| compound | symmetry | case | method | remark | result |
|---|---|---|---|---|---|
| rhombohedral Sn2In2O5 | No. 166 | - | ML-r2SCAN+rVV10 | - | predicted E_gap 0.07 eV |
| film of RhPb2 on In2AsP(001) | - | - | ML-r2SCAN | - | specific interfacial energy 0.52 J/m^2 |
| tetragonal ordered AgIn0.5Ga0.5S2 | No. 82 | sulfur-site phosphorus (P_S), at the chemical potential limit most favorable to the defect | ML-r2SCAN with HSE06 band edges | further charges may be stable | energy of defect formation with the Fermi level at the gap centre 1.27 eV |
| orthorhombic Ga2Y3Nd3Te6Se6 | No. 36 | tellurium monovacancy (V_Te) | ML-HSE06 | further charges may be stable; 4f levels left out | donor level (1+/0) above E_v 1.30 eV |
| Cmcm Ca3VN3(100) deposited on P3_221 SiO2(10-10) | - | - | ML-r2SCAN+rVV10 with HSE06 band edges | - | valence band step from SiO2 to Ca3VN3 4.44 eV |
| triclinic Fe8K5Ge3Te10S3 | No. 2 | - | ML-r2SCAN | - | hole effective mass m_h* 5.6 m_e |
| tetragonal Sn2Sr3O7 (112) | No. 139 | from the bulk band edges | ML-HSE06 | - | ionization potential 5.55 eV |
| orthorhombic YCsF4 | No. 63 | - | ML-r2SCAN | - | m_e* 0.58 m_e |
| tetragonal In4Hg (101) | No. 139 | - | ML-r2SCAN | - | electron work function 3.98 eV |
| Li5In5Sn2(SO4)12 | P2/m | (201) surface | ML-r2SCAN | - | E_surf 0.41 J/m^2 |
| monoclinic CaCsF3 | No. 12 | - | ML-r2SCAN | - | ΔE_f -3.67 eV per atom |
| triclinic (NH4)2Zn3(HPO4)4·8H2O | No. 2 | - | ML-r2SCAN+rVV10 | - | modulus of rigidity (G) 17.2 GPa |
| tetragonal CoKO2 | No. 122 | - | ML-r2SCAN+U and HSE06 | - | static ε_r 11.8 |
| triclinic Mo2CuLaO8 | No. 2 | - | ML-HSE06 | - | predicted E_gap 2.38 eV |
| monoclinic NaLaP2Pt2O2 | No. 11 | - | ML-r2SCAN+rVV10 | - | unscreened plasma frequency 3.51 eV |
| monoclinic Ca2O2Br3 | No. 12 | - | ML-HSE06 | - | predicted E_gap 3.15 eV |